{"compound": "Fe3ZnAl2", "space_group": "No. 186", "method": "ML-r²SCAN", "imaginary part of the interband dielectric function at 3 eV": 13.0}
{"compound": "melt-quenched amorphous (In2O3)0.555(Ga2O3)0.264(GeO2)0.182", "method": "ML-r2SCAN with HSE06's shift", "remark": "a learned potential made the glass; this method failed a lab check", "refractive index at a wavelength of 633 nm": 2.030}
{"compound": "Ba4Ca7Ga12Pt", "space_group": "P-42m", "method": "ML-r²SCAN", "reflectance at 450 nm [%]": 52.4}
{"compound": "Hf5Nb7CS5", "space_group": "No. 12", "method": "ML-r²SCAN", "ρ_0λ product [×10⁻¹⁶ Ω m²]": 19.5}
{"compound": "BaNbF7", "space_group": "No. 11", "method": "ML-r²SCAN", "hole Fröhlich parameter α_h": 16.6}
{"compound": "niobium(V) oxide", "space_group": "No. 8", "method": "ML-r²SCAN", "energy difference between the first and second conduction bands [eV]": 0.32}
{"compound": "Mg2Au9Zn", "space_group": "P4/mmm", "method": "ML-r²SCAN", "R_min at the reflectivity dip [%]": 49.8}
{"compound": "Na3V13Zn8O42", "space_group": "No. 11", "method": "ML-r²SCAN", "Debye temperature θ_D from the average phonon frequency [K]": 735}
{"compound": "La7Ni2Ca3", "space_group": "No. 65", "method": "ML-r²SCAN", "reflectance at 633 nm [%]": 63.2}
{"compound": "In2GaBi", "space_group": "No. 11", "method": "ML-r²SCAN", "RMS Fermi velocity [×10⁵ m/s]": 10.7}
{"compound": "Ta2BiP2", "space_group": "No. 63", "method": "ML-r²SCAN", "ħω_p (max) [eV]": 4.23}
{"compound": "SrSnBi4", "space_group": "No. 12", "method": "ML-r2SCAN+rVV10", "Poisson's ratio": 0.334}
{"compound": "SrSi2O5", "space_group": "P-1", "system": "at 300 K", "method": "ML-r²SCAN", "lattice thermal diffusivity (D_lat) [mm²/s]": 2.19}
{"compound": "PuCs2Cl6", "space_group": "No. 15", "method": "ML-r2SCAN+rVV10 shifted to the HSE06 gap", "photon energy hν at the 1 per micron onset of direct absorption [eV]": 2.68}
{"compound": "MnPaNpO6", "space_group": "No. 15", "method": "ML-r2SCAN+U", "paramagnetic Curie–Weiss temperature [K]": 36}
{"compound": "SrLa2Se4", "space_group": "No. 122", "system": "at 300 K", "method": "ML-r2SCAN+rVV10", "four-phonon scattering as a percentage of all scattering of heat-carrying phonons": 7.4}
{"compound": "Rb5Ag42", "space_group": "No. 123", "method": "ML-r²SCAN", "longitudinal sound velocity [km/s]": 2.99}
{"compound": "Ca2Pd3PtAg4", "space_group": "No. 15", "method": "ML-r²SCAN", "imaginary part of the interband dielectric function at 2 eV": 14.6}
{"compound": "V3B4 (001) (Immm) covered by Mo2N (100) (I41/amd)", "method": "ML-r2SCAN+rVV10", "work function of the film minus that of the substrate [eV]": -0.10}
{"compound": "Tl4P4Cl3F21", "space_group": "No. 146", "method": "ML-r²SCAN", "vib. free energy (298 K) [meV per atom]": 9}
{"compound": "Ni (111) (Fm-3m) covered by Ga2O3 (0001) (R-3c)", "method": "ML-r2SCAN+rVV10", "shortest interatomic distance across the interface [Å]": 2.10}
{"compound": "BSb", "space_group": "F-43m", "system": "interstitial Sb", "method": "ML-HSE", "remark": "further charges may be stable", "E_CBM - E(0/-1) [eV]": 0.55}
{"compound": "ErPtIn", "space_group": "No. 189", "method": "ML-r²SCAN", "Debye temp. [K]": 209}
{"compound": "Mg3Si", "space_group": "No. 194", "method": "ML-r²SCAN", "Debye temp. [K]": 405}